Task: estimate the ML-r²SCAN result for Os8ScY7 (I4/mmm, tetragonal).
Answer: bulk modulus 139 GPa

Q: What does ML-r²SCAN give for an AlSi3/amorphous SiO2 gate stack (remark: a learned potential made the glass)?
A: The unrelaxed work of separation is 1.1 J/m².